the R-3 TiNb3O6(10-11)/C2/c ZnSiO3(110) heterojunction was studied in ML-r2SCAN+rVV10 with HSE06 band edges, where its band offset VBM(TiNb3O6) − VBM(ZnSiO3) equals 3.26 eV.